These calculated values have been blurred a little, so none is exact

Formula & Space group & System & Theory & Remark & Result \\
\hline
zinc-blende ZnS & F-43m & Ag on Zn's site next to a vacancy of S & approximate HSE06 & - & (+/−) charge transition level above the VBM 1.9 eV \\
wurtzite AlN & - & complex of an Al vacancy and Ca at the Al position ($\mathrm{V_{Al}}$–$\mathrm{Ca_{Al}}$) & approximate HSE06 & the host may rearrange around Ca_Al–v_Al(-1); Ca_Al–v_Al can rearrange into a lower defect & (−/2−) charge transition level above the VBM 2.49 eV \\
monoclinic indium gallium zinc oxide (InGaZnO$_4$) & No. 10 & W at the In position ($\mathrm{W_{In}}$), an ordered alloy & approximate HSE06 & W_In(+3) may not be converged & (3+/2+) charge transition level above the VBM 2.22 eV \\
beta-Ga$_2$O$_3$ & No. 12 & complex of an O vacancy and an O vacancy ($\mathrm{V_{O}}$–$\mathrm{V_{O}}$) & approximate HSE06 & v_O–v_O(+4) has rearranged away from the named sites & (4+/2+) charge transition level above the VBM 2.35 eV \\